According to ML-r²SCAN, Lu2Sn2O7 (Fd-3m) has a Fröhlich coupling constant α for holes of 4.1.